ML estimates for materials that may not exist (not simulated directly).

Formula, Space group, Case, Theory, Result
trigonal Ge4 Mn5 O18, "P321, #150", at T = 300 K, ML-r2SCAN, phonon thermal conductivity of the isotopically pure crystal 14.5 W m⁻¹ K⁻¹
triclinic ordered K0.25Na0.75PtAsS2, "P1, #1", -, ML-r2SCAN, "isotopically pure average lattice thermal conductivity at 300 K (r2SCAN, BTE) 0.73 W m⁻¹ K⁻¹"
hexagonal Hg3 P3 Y1, "P63/mmc, #194", at T = 300 K, ML-r2SCAN, phonon thermal conductivity of the isotopically pure crystal 0.94 W m⁻¹ K⁻¹
rhombohedral Ba1 Hf4 O10 Ra1, "R3, #146", -, ML-r2SCAN, "isotopically pure average lattice thermal conductivity at 300 K (r2SCAN, BTE) 3.14 W m⁻¹ K⁻¹"
tetragonal Ag2 Ge1 Mg1 Se4, "I-4, #82", -, ML-r2SCAN, "isotopically pure average lattice thermal conductivity at 300 K (r2SCAN, BTE) 0.48 W m⁻¹ K⁻¹"
tetragonal B1 C2 Cs1 O6, "I-42d, #122", at T = 300 K, ML-r2SCAN, phonon thermal conductivity of the isotopically pure crystal 1.16 W m⁻¹ K⁻¹
tetragonal K1 Lu1 Te4, "P4/nbm, #125", at T = 300 K, ML-r2SCAN+rVV10, phonon thermal conductivity of the isotopically pure crystal 1.37 W m⁻¹ K⁻¹
monoclinic Be1 C2 Ca1 O6, "C2/c, #15", at T = 300 K, ML-r2SCAN, phonon thermal conductivity of the isotopically pure crystal 4.5 W m⁻¹ K⁻¹